Machine-learning estimates, not calculations

ML-estimated r²SCAN+rVV10 run on cubic LaPd3(110)/cubic TiRu(110) stack finished: W_sep = 4.04 J/m^2